ThZr3Ti3N2 (P-421m); ML-r²SCAN; intraband plasma frequency 2.83 eV
Bi$_{6}$RhAg$_{5}$ (Cmmm); ML-r²SCAN; G 15.2 GPa
Y$_{4}$MnN$_{5}$ (P$\bar{6}$m2); ML-HSE; predicted band gap 0.57 eV
Y3ScO6 (Ia-3), Mg on Y's site; ML-DD-RSH-CAM (remark: further charges may be stable); acceptor level (0/-1) above E$_{v}$ 2.15 eV
amorphous yttrium silicon magnesium oxynitride (Si/(Y+Si+Mg) = 0.4, Mg/(Y+Si+Mg) = 0.2, N/(N+O) = 0.23); an ML model of a learned potential; mass per unit volume 3.93 g/cm³
Sc$_{3}$Fe$_{2}$Ge$_{3}$(131) (Cmcm); ML-r²SCAN; electron work function 4.08 eV
SrNi(SeO$_{3}$)$_{2}$ (C2/c); ML-r²SCAN; bulk modulus K 50.2 GPa
Na$_{2}$PdSe$_{2}$(010) (Cmc2$_{1}$), from the bulk band edges; ML-HSE; ionization potential 4.77 eV
PN$_{4}$H$_{8}$I (P4/nbm), neutral N vacancy defect, N-rich growth conditions; ML-r²SCAN; energy of formation 2.56 eV
YTh3C2As2 (C2); ML-r²SCAN; intraband plasma frequency 2.13 eV
BiCoO(AsO$_{4}$) (P$\bar{1}$); ML-r2SCAN+U; formation enthalpy -1.47 eV per atom
Zr$_{3}$Mn$_{2}$Pd (P4/mmm); ML-r²SCAN; formation enthalpy -0.24 eV per atom
Cs2Lu2HgSe2S3 (Pmma); ML-r2SCAN+rVV10; G 22.3 GPa
junction between β-Ga$_{2}$O$_{3}$ and β-AlGaO$_{3}$, coherently strained to ($\bar{2}$01)-oriented β-In$_{0.25}$Ga$_{1.75}$O$_{3}$; an ML model of a dielectric-dependent hybrid+SOC (remark: this method failed a lab check); valence band offset of β-Ga$_{2}$O$_{3}$ with respect to β-AlGaO$_{3}$ 0.15 eV
ordered Mg$_{0.875}$Zn$_{0.125}$O (P4/mmm); ML-r²SCAN; formation enthalpy -2.81 eV per atom
K$_{6}$Rb$_{4}$Rh$_{5}$F$_{30}$ (Cmc2$_{1}$); ML-r2SCAN and HSE06; low-frequency dielectric constant 6.01
Li$_{15}$Ge$_{4}$(310) (I$\bar{4}$3d); ML-RPBE; OH adsorption energy using the revised PBE functional of Hammer, Hansen and Nørskov -2.06 eV
Pm-3m NiAl(110) on Fd-3m ZnAl2O4(100); ML-r2SCAN+rVV10 with HSE06 band edges (remark: this method failed a lab check); n-type Schottky barrier height 2.25 eV
BaPd2In2B (P-43n); ML-GGA-PBEsol; bulk modulus K 81 GPa
SrMgB14 (Imma), Si on B's site; ML-r2SCAN with HSE06 band edges (remark: further charges may be stable); donor level (+1/0) above E$_{v}$ 1.70 eV
Pt(111) in contact with WO$_{2}$(111); ML-r2SCAN+rVV10 (remark: this method failed a lab check); interfacial work of separation 2.13 J m⁻²
C$_{8}$H$_{6}$CuN$_{3}$(100) (P2$_{1}$/c), from the bulk band edges; ML-HSE; ionization potential 4.74 eV
amorphous Si$_{0.56}$Al$_{0.37}$Te$_{0.07}$O$_{1.81}$; ML-r2SCAN+rVV10 (remark: a learned potential made the glass); Young's modulus 75 GPa
Hf$_{4}$OC$_{4}$(100) (I4/m); ML-r²SCAN; surface formation energy 2.00 J m⁻²